Surrogate-model predictions

Compound, Method, Remark, Result
Rh(001) on Ti-ended TiB2(0001) (aluminium diboride structure), estimated r²SCAN+rVV10, "this method has passed no lab check, and failed one on pairs that react", interfacial cleavage energy 6.87 J m-2
Cmc2₁ MoP₂(010) deposited on Imma Zn₂SnO₄(011) [spinel (111)], estimated r²SCAN+rVV10, this method failed a lab check: work of separation, work of separation (WoS) 2.16 J m-2
Pm3̄m ScRh₃(110) deposited on Cmcm YGe₃(021), estimated r²SCAN+rVV10, -, work of separation (WoS) 3.99 J m-2
P4̄3m Cu₃VS₄(110) deposited on R3̄c NdAlO₃(101̄4), estimated r²SCAN+rVV10, -, work of separation (WoS) 0.97 J m-2